Output of a DFT surrogate for real and hypothetical materials (not calculations):

With ML-r2SCAN+rVV10, we obtain for TlErTi2O6(100) (space group No. 26) (remark: 4f levels left out) an ionization potential of 5.51 eV. Calculations on Sr2Ge3O8(0001) (space group No. 166) with ML-DFT (r2SCAN) yield an ionization potential of 2.72 eV. With ML-r2SCAN+rVV10, we obtain for ZrScAsPb2O9(001) (space group No. 8) an ionization potential of 5.87 eV. With ML-r2SCAN+rVV10, we obtain for ordered Mg0.25Zn0.75Te(102) (space group No. 121) an ionization potential of 5.60 eV. Calculations on Sr3CaSi4O12(100) (space group No. 5) with ML-DFT (r2SCAN) yield an ionization potential of 6.36 eV. With ML-r2SCAN+rVV10, we obtain for the (100) surface of Y2(CN2)3 (space group C2/m) an ionization potential of 5.67 eV. Calculations on K3BiSe3(1-21) (space group No. 1) with ML-DFT (r2SCAN) yield an ionization potential of 4.25 eV. Calculations on Si2As2O7(10-10) (space group No. 143) with ML-r2SCAN+rVV10 yield an ionization potential of 7.02 eV. Calculations on Ho2SeS2(111) (space group No. 15) with ML-r2SCAN+rVV10 (remark: 4f levels left out) yield an ionization potential of 5.83 eV. Calculations on the (021) surface of CsInSb4 (space group C2) with ML-DFT (r2SCAN) yield an ionization potential of 3.97 eV. Calculations on KSn2F4Br(112) (space group No. 140) with ML-DFT (r2SCAN) yield an ionization potential of 5.86 eV. Calculations on Ba2Cd(BO3)2(001) (space group No. 68) with ML-DFT (r2SCAN) yield an ionization potential of 4.58 eV. Calculations on the (10-14) surface of BaCd(CO3)2 (space group R-3) with ML-DFT (r2SCAN) yield an ionization potential of 5.93 eV. With ML-DFT (r2SCAN), we obtain for ordered CdSe0.8S0.2(10-11) (space group No. 160) an ionization potential of 5.93 eV. With ML-DFT (r2SCAN), we obtain for HfGe7O16(111) (space group No. 3) an ionization potential of 7.68 eV. Calculations on Be3AlGaSnSe4(010) (space group No. 10) with ML-r2SCAN+rVV10 yield an ionization potential of 4.92 eV. With ML-DFT (r2SCAN), we obtain for the (001) surface of SrAl2O4 (space group P21/m) an ionization potential of 2.74 eV. Calculations on C22H28I2N4Ni(010) (space group No. 2) with ML-r2SCAN+rVV10 yield an ionization potential of 4.76 eV. Calculations on the (110) surface of BaSnV2O7 (space group Pc) with ML-r2SCAN+rVV10 yield an ionization potential of 5.77 eV. Calculations on the (110) surface of BaSr4Ta3InO14 (space group I-42d) with ML-DFT (r2SCAN) yield an ionization potential of 5.20 eV. With ML-r2SCAN+rVV10, we obtain for Ag3AsO4(010) (space group No. 31) an ionization potential of 5.99 eV. Calculations on CaIn2Se4(0001) (space group No. 166) with ML-r2SCAN+rVV10 yield an ionization potential of 5.46 eV. With ML-DFT (r2SCAN), we obtain for BiAsO4(101) (space group No. 113) an ionization potential of 6.67 eV. With ML-r2SCAN+rVV10, we obtain for YAsO3(10-12) (space group No. 182) an ionization potential of 5.49 eV.